Estimated by a model fitted to DFT

{"formula": "Zr(0001)/MnP-type IrSi(011)", "xc": "surrogate r2SCAN+rVV10", "remark": "this method has passed no lab check, and failed one on pairs that react", "interfacial work of separation [J/m2]": 4.4}
{"formula": "Dy(0001) grown on Ir₃Si(101)", "xc": "surrogate r2SCAN+rVV10", "interfacial work of separation [J/m2]": 4.7}